# A fitted model's guesses for real and hypothetical materials

Calculations on Mg₂LuSbO₆ (R3̄) with ML-r²SCAN shifted to the HSE06 gap yield an efficiency of an ideal solar cell 0.5 μm thick by direct absorption of 0.0 %.